Estimated by a model fitted to DFT

At the ML-estimated r2SCAN+rVV10 level, P42/mnm ZnF2(100) on I4/mmm SnF4(001) shows a work of separation of 0.23 J/m2.
At the ML-estimated r2SCAN+rVV10 level, a film of Ca(001) on TiO2-terminated BaTiO$_3$(001) (remark: this method failed a lab check: a work of adhesion's change between two substrates) shows a work of separation of 2.63 J/m2.
At the ML-estimated r2SCAN+rVV10 level, orthorhombic Ge$_2$ON$_2$(100) with a monoclinic Pt$_3$Si(10-1) overlayer (remark: this method failed a lab check: work of separation) shows a work of separation of 2.47 J/m2.
According to ML-estimated r2SCAN+rVV10, cubic Cu$_3$TaSe$_4$(100) with a cubic Rb$_2$S(110) overlayer has a work of separation of 0.91 J/m2.
According to ML-estimated r2SCAN+rVV10, cubic PbS(100) with an orthorhombic CoB(110) overlayer (remark: this method failed a lab check: work of separation) has a work of separation of 1.73 J/m2.
At the ML-estimated r2SCAN+rVV10 level, cubic Ir(100) with an orthorhombic HfSi$_2$(010) overlayer shows a work of separation of 5.42 J/m2.
At the ML-estimated r2SCAN+rVV10 level, cubic ZrN(100) with a tetragonal NbPd$_3$(101) overlayer shows a work of separation of 3.18 J/m2.
At the ML-estimated r2SCAN+rVV10 level, rhombohedral TlBiTe$_2$(0001) with a cubic AlAs(111)A overlayer shows a work of separation of 0.42 J/m2.
At the ML-estimated r2SCAN+rVV10 level, cubic GaN(100) with a pyrochlore Bi$_2$Ir$_2$O$_7$(100) overlayer (remark: this method failed a lab check: work of separation) shows a work of separation of 2.38 J/m2.
At the ML-estimated r2SCAN+rVV10 level, orthorhombic GeF$_2$(101) with an orthorhombic Fe$_3$C(010) overlayer (remark: this method failed a lab check: work of separation) shows a work of separation of 1.8 J/m2.
According to ML-estimated r2SCAN+rVV10, trigonal Te(10-10) with an orthorhombic Ag$_3$Sn(001) overlayer (remark: this method failed a lab check: work of separation) has a work of separation of 0.55 J/m2.
At the ML-estimated r2SCAN+rVV10 level, distorted antiperovskite Ca3AsN(100) deposited on rhombohedral RbLaS2(10-14) shows a work of separation of 0.49 J/m2.
According to ML-estimated r2SCAN+rVV10, tetragonal SrMoO$_4$(101) with an orthorhombic CsO(011) overlayer has a work of separation of 0.49 J/m2.
At the ML-estimated r2SCAN+rVV10 level, β-TeO$_3$(01-12) with a tetragonal Pt$_2$Si(101) overlayer (remark: this method failed a lab check: work of separation) shows a work of separation of 2.34 J/m2.
According to ML-estimated r2SCAN+rVV10, monoclinic BiVO$_4$(11-1) with a hexagonal AlB$_2$(0001) overlayer (remark: this method failed a lab check: work of separation) has a work of separation of 1.4 J/m2.
At the ML-estimated r2SCAN+rVV10 level, a film of Mo(110) on YF$_3$(111) (remark: this method failed a lab check: a work of adhesion's change between two substrates) shows a work of separation of 0.79 J/m2.